1. trigonal Li4Ag4Ge(01-12) surface (#164): ML-r²SCAN work function 3.48 eV
2. GaAs0.6875Sb0.3125/InP heterojunction (substrate: AlAs0.66Sb0.34(110)): ML-HSE06 + spin-orbit coupling (remark: this method failed a lab check) electron barrier from the first layer into the second 0.02 eV
3. rhombohedral MgRh3Si7 (#167): ML-r²SCAN predicted band gap 0.00 eV
4. monoclinic Hf5PSe4(010) surface (#12): ML-r²SCAN surface energy 0.82 J/m²
5. amorphous W41Ta20B39: ML-r²SCAN (remark: a learned potential made the glass) density 15.34 g/cm³
6. monoclinic Zr5In2Ni6GeB10 (#5): ML-r2SCAN, from the Fermi surface mean plasma frequency 2.20 eV
7. Sr2ZnO3 (P-3m1): ML-r²SCAN shear modulus 37.1 GPa
8. amorphous Ta82Ti18 oxide: ML-r2SCAN+rVV10 (remark: a learned potential made the glass) density 7.01 g/cm³
9. CrSn/amorphous HfSiO4 interface: ML-r²SCAN (remark: a learned potential made the glass; this method failed a lab check) effective work function 4.57 eV
10. ML ZrSe3/TiC(100) interface: ML-r2SCAN+rVV10 unrelaxed work of separation 0.64 J/m²
11. a-SiO2/ThO_x/a-HfO2 (10.9×10¹⁴ Th atoms/cm² in the interlayer): ML-r²SCAN (remark: a learned potential made the glass; this method failed a lab check; the HfO2 is largely crystalline) threshold shift -0.413 V
12. triclinic Hf7Sn2PbO19 (#2): ML-r²SCAN electronic permittivity by r2SCAN 4.60